Estimates for ideal, clean interfaces

Formula; Method; Remark; W_sep [J m-2]
MgAl2C2(10-11) on MgGeAs2(110); ML-r²SCAN+rVV10; -; 1
FeRh(100) on PdGe(011); ML-r²SCAN+rVV10; -; 2.9
Ti3AlC(100) on Ti3AlN(111); ML-r²SCAN+rVV10; -; 3.7
Fd-3m MgAl2O4(110) on Pnma LaLuO3(100); ML-r²SCAN+rVV10; -; 2.7
Zr2Si(001) on ZrRu(100); ML-r²SCAN+rVV10; -; 5.5
Fm-3m Li2O(111) on P63/mmc BN(0001); ML-r²SCAN+rVV10; -; 0.3
YCu5(0001) on BP(110); ML-r²SCAN+rVV10; this method failed a lab check: work of separation; 2.7
Fm-3m LiCl(100) on Pm-3m K3AuO(100); ML-r²SCAN+rVV10; -; 0.3
Nb4O5(101) on TiSi2(010) (Fddd); ML-r²SCAN+rVV10; -; 2.4
Sn(100) on TaRuSb(110); ML-r²SCAN+rVV10; this method failed a lab check: work of separation; 2
ScAl3(100) on TbAs(100); ML-r²SCAN+rVV10; -; 1.8
FeAl6(100) on LuRh2(110); ML-r²SCAN+rVV10; -; 4.3
I-42m Ag2BaGeS4(110) on C2/c LiTa3O8(110); ML-r²SCAN+rVV10; -; 0.6
AgAuF4(110) on La2TiO5(001); ML-r²SCAN+rVV10; -; 1.3
trigonal La2O3(0001) on Mg3Sb2(10-11); ML-r²SCAN+rVV10; -; 0.9
Cr3C(010) on tetragonal GeO2(110); ML-r²SCAN+rVV10; this method failed a lab check: work of separation; 3
P63/mmc MoSe2(0001) on P-4m2 AlInP2(100) [zincblende (110)]; ML-r²SCAN+rVV10; -; 0.3
HfGe2(001) on LaCrO3(001); ML-r²SCAN+rVV10; this method failed a lab check: work of separation; 1.6
MoN(10-10) on CsCl(100); ML-r²SCAN+rVV10; this method failed a lab check: work of separation; 1
cubic HfO2(111) on Rb2TeCl6(111); ML-r²SCAN+rVV10; -; 0.4
BaAg5(0001) on Pt(110); ML-r²SCAN+rVV10; -; 3.2
Ni3Se2(11-20) on InGaAs2(112) [zincblende (110)]; ML-r²SCAN+rVV10; this method failed a lab check: work of separation; 2.1
BaAg5(10-10) on MgB2(10-11); ML-r²SCAN+rVV10; -; 1.6
BaBiO3(10-1) on CuInTe2(110); ML-r²SCAN+rVV10; -; 1.1